Surrogate-model predictions

At the ML-estimated r2SCAN level, Cl on interstitial sites, q = -1 in Y2O3 (Ia-3) (bixbyite) shows a migration barrier of 1.54 eV.
According to ML-predicted HSE06, an extra Ni atom between lattice sites with Be on the Ti sublattice as its nearest neighbour in anatase (TiO2) (remark: shallow levels aren't counted) has a +3/+2 thermodynamic level (from VBM) of 0.54 eV.
At the estimated HSE06 level, the Na_B-Cr_i complex in cubic BAs (F-43m) shows a binding energy (positive if they attract) (Na_B(-2) + Cr_i(+1) → Na_B–Cr_i(-1)) of 1.53 eV.
According to ML-estimated HSE06, the S-on-O substitution with Y substituting for Hf as its nearest neighbour in monoclinic HfO2 has a binding energy of the +7 complex of 1.9 eV.